| compound | space group | functional | predicted electronic band gap [eV] |
|---|---|---|---|
| YOTi6 | P4/mmm, tetragonal | ML-r2SCAN | 0.0 |